# Approximate values from a learned model (not calculations)

Calculations on S vacancy in ZnBeS2 (space group Pna21) (in the growth that favours it most) with ML-r²SCAN with HSE06 band edges (remark: further charges may be stable) yield a formation energy with Fermi level in mid gap of 2.33 eV.
With ML-r²SCAN+rVV10 with HSE06 band edges, we obtain for a substitutional lithium impurity at the zinc site in Mg₃ZnSe₄ (space group P-43m) (in the growth that favours it most) (remark: further charges may be stable) a formation energy with Fermi level in mid gap of 0.22 eV.
Calculations on Cd on Al's site in Sc7AlAs8 (space group F-43m) (in the growth that favours it most) with ML-r²SCAN+rVV10 with HSE06 band edges (remark: further charges may be stable) yield a formation energy with Fermi level in mid gap of 0.47 eV.
With an ML model of the study of a defect (r²SCAN, against HSE06's band edges), we obtain for a sodium interstitial defect in AgCu₂AsS₄ (space group I-42m) (remark: further charges may be stable) a defect's formation energy in mid-gap, under the growth that favours it of 1.75 eV.